Surrogate-model predictions

CsCl-type HoHg (100)/monoclinic Ni₃Sn₄ (001) by ML-predicted r²SCAN+rVV10 → work of separation 2.76 J/m2
Fm-3m K2Te(110) on F-43m BP(110) by ML-predicted r²SCAN+rVV10 → work of separation 0.58 J/m2
V-terminated V₂AlC (0001) (211 MAX structure) with a Pt₃Sn (111) overlayer by ML-predicted r²SCAN+rVV10 (remark: this method has passed no lab check, and failed one on pairs that react) → work of separation 4.92 J/m2
rhombohedral PdCoO₂ (0001)/orthorhombic SrCO₃ (100) by ML-predicted r²SCAN+rVV10 (remark: this method failed a lab check: work of separation) → work of separation 1.27 J/m2
rhombohedral Sb (0001)/cubic Ni₃Ge (111) by ML-predicted r²SCAN+rVV10 → work of separation 1.51 J/m2
ZrSiO₄ (100) (zircon structure) with a TiAl (101) overlayer by ML-predicted r²SCAN+rVV10 (remark: this method failed a lab check: a work of adhesion's change between two substrates) → work of separation 1.34 J/m2
B20 PdGa (110)/orthorhombic Al₂TiO₅ (010) by ML-predicted r²SCAN+rVV10 (remark: this method failed a lab check: work of separation) → work of separation 0.87 J/m2
α-Ti₃AlC₂ (0001)/orthorhombic InS (101) by ML-predicted r²SCAN+rVV10 (remark: this method failed a lab check: work of separation) → work of separation 3.49 J/m2
Pm-3n Nb3Au(110) on Pm-3m NbRh3(100) by ML-predicted r²SCAN+rVV10 → work of separation 4.9 J/m2
B-terminated MgB₂ (101̄4) (aluminium diboride structure) with a K (110) overlayer by ML-predicted r²SCAN+rVV10 (remark: this method has passed no lab check, and failed one on pairs that react) → work of separation 1.01 J/m2
tetragonal TaAs (001)/cubic SrO (100) by ML-predicted r²SCAN+rVV10 (remark: this method failed a lab check: work of separation) → work of separation 0.84 J/m2
cubic LuPd (110)/cubic YZn (111) by ML-predicted r²SCAN+rVV10 → work of separation 2.23 J/m2